Estimates, from a fitted model

Columns: ML-estimated fundamental band gap [eV]; ML-estimated room-temperature thermal conductivity [W/(m K)]; ML-estimated modulus of compression [gigapascals]; ML-estimated atomic volume [Å³]
CsBZnSe3 2.87, 0.92, 18.7, 28.8
CuCsCe2O4 2.47, 1.80, 73, 18.68
Fe2CrLaO6 1.58, 4.62, 175, 11.04
Gd3.95V0.05Se3N2 1.79, 2.50, 72, 22.8
SrMo0.94Zr0.06O3 0.84, 35.7, 177, 12.66
K0.95Rb0.05F 10.35, 4.07, 31.3, 19.53
cubic Lu1.2Yb0.8O3 [No. 206] 4.66, 5.5, 156, 13.91
Cs0.03K0.97CaBr3 6.32, 0.90, 17.9, 33.5
La2Ga0.33CrS4.6Te0.4 1.40, 1.07, 71, 22.3
In2BaSe2S2 2.78, 1.02, 32.1, 29.1
BiCu2BaS3 1.28, 0.51, 43.4, 22.8
PbS0.88Se0.12 0.44, 1.27, 52, 26.5
MgK2Ge3Se8 2.21, 0.79, 20.1, 28.4
Mo3Mn3HoN7 0.59, 8.3, 232, 10.47
KInI4O12 4.17, 1.07, 27.2, 16.20
KCe2CuSe4 1.56, 1.21, 41.1, 27.3
Cs0.5Rb0.5AsSe2 1.81, 0.64, 14.3, 33.2
orthorhombic Bi2Mo0.9W0.1O6 [No. 29] 2.56, 1.91, 52, 13.75
HZn2BBr2O3 5.91, 2.12, 28.4, 18.41
Ni0.9Co0.1Br2 2.72, 2.18, 20.2, 24.6
K4SbBiCl12 2.74, 0.500, 15.3, 29.3
CdNi2Pb2NF7 3.35, 0.96, 70, 14.03
Ga2Na2GeSe6 2.57, 1.00, 23.6, 26.4
CdLi2GeSe4 2.20, 2.06, 40.8, 24.3
Cs2Mo0.04W0.96I6 0.94, 0.58, 11.8, 41.9
Rb0.5K1.5NbAgSe4 2.06, 0.64, 17.5, 30.9
FeGa2.18Al0.82 0.32, 4.99, 102, 15.59
Cs4PbCl4.8Br1.2 4.15, 0.279, 12.2, 38.9
Rb2Ba2Br3Cl3 6.68, 0.75, 20.1, 36.1
Cs9MnBi6I2Cl27 2.60, 0.282, 16.3, 33.8
La0.6Y0.4S2As2 1.17, 1.19, 55, 22.8
Bi1.82Sb0.18Te1.7Se1.3 0.24, 0.80, 41.3, 31.2